Estimated by a model fitted to DFT

tetragonal Hf₅Te₄(110)/trigonal Ag₂BaS₂(0001) / ML-predicted r²SCAN+rVV10 (remark: this method failed a lab check: work of separation) / work of separation: 0.76 J/m²
Fm-3m SrS(100) on Imm2 SrSi6N8(100) / ML-predicted r²SCAN+rVV10 / work of separation: 0.7 J/m²
hexagonal MnAs(10-10)/cubic BeSe(110) / ML-predicted r²SCAN+rVV10 (remark: this method failed a lab check: work of separation) / work of separation: 0.31 J/m²
Ir(111)/LaGaO₃(100) stack / ML-predicted r²SCAN+rVV10 (remark: this method failed a lab check: a work of adhesion's change between two substrates) / work of separation: 1.49 J/m²
hexagonal Be(0001)/tetragonal Cr₅B₃(001) / ML-predicted r²SCAN+rVV10 / work of separation: 5.27 J/m²
C49 ZrSi₂(001)/cubic YH₂(111) / ML-predicted r²SCAN+rVV10 / work of separation: 1.84 J/m²
monoclinic Ir₄Si₅(100)/cubic BaF₂(110) / ML-predicted r²SCAN+rVV10 (remark: this method failed a lab check: work of separation) / work of separation: 0.59 J/m²
hexagonal Y₅Ge₃(10-10)/hexagonal FeSn(20-21) / ML-predicted r²SCAN+rVV10 / work of separation: 2.38 J/m²
I4/mcm Cr5B3(112) on Pnma Pt3Ge2(001) / ML-predicted r²SCAN+rVV10 / work of separation: 3.61 J/m²
Fm-3m LaTe(100) on Cmcm CaSO4(010) / ML-predicted r²SCAN+rVV10 (remark: this method failed a lab check: work of separation) / work of separation: 0.38 J/m²
P-3m1 Co2AlSi2(0001) on Fm-3m KF(100) / ML-predicted r²SCAN+rVV10 (remark: this method failed a lab check: work of separation) / work of separation: 0.41 J/m²
hexagonal Ta₂GaC(0001)/spinel ZnRh₂O₄(111) / ML-predicted r²SCAN+rVV10 (remark: this method failed a lab check: work of separation) / work of separation: 3.86 J/m²